Crystal, Symmetry, System, Method, Remark, Result
Ag2AsO4, Pbam, -, ML-DFT (r2SCAN), -, mean sound velocity v_m 2.5 km s⁻¹
CaMgZn, P6_3/mmc, -, ML-DFT (r2SCAN), -, percentage of solar radiation absorbed by an opaque slab 24 %
NNaO, P2_1/c, F-for-O substitution (FO), ML-hybrid DFT (HSE06), further charges may be stable, trap depth E_c − E_t (0/1+) 3.6 eV
C3Ge3In3Ta4Y4, C2/c, -, ML-DFT (r2SCAN), -, atomic volume 19 A^3/atom